Estimates, from a fitted model

Columns: ML-estimated band gap energy [electron volts]; ML-estimated Debye temperature [K]; ML-estimated atomic volume [Å³]; ML-estimated high-frequency dielectric constant; ML-estimated Young's modulus [GPa]
BiCr2EuO9 [Pnma, #62] is 1.72, 300, 14.29, 4.93, 72
Lu0.99Y0.01PO4 [I41/amd, #141] is 8.68, 490, 11.48, 3.05, 187
C4MgO7 [Fd-3m, #227] is 5.18, 450, 12.63, 2.31, 56
Bi2O9PbS2 is 3.53, 270, 13.96, 4.37, 74
As3Nb6O25V is 3.16, 450, 13.52, 4.25, 133
Cd2MgS4Zn is 3.17, 270, 22.9, 4.71, 57
Cs0.95Rb0.05Ca2Nb3O10 is 3.53, 410, 14.32, 4.21, 134
BaCdGeS4 is 3.31, 230, 26.2, 4.91, 45.2
Er2OS1.4Se0.6 [P21/c, #14] is 2.72, 290, 19.49, 5.8, 116
Ta1.5CoP0.5O6 is 3.20, 460, 11.73, 4.23, 182
Ba3Gd2P4Se16 [Pbcn] is 2.26, 180, 28.3, 6.1, 35.4
Ba3Sb2 is 0.81, 160, 42.0, 10.0, 37.8
FeBS3 is 1.65, 340, 16.61, 7.0, 71
Ba2As0.6Sb1.4Se5 is 1.17, 190, 30.3, 8.7, 42.5
Ni2O7W2 is 2.62, 430, 10.56, 5.1, 204
Ba3SnBi2Se8 is 0.87, 190, 30.6, 9.7, 50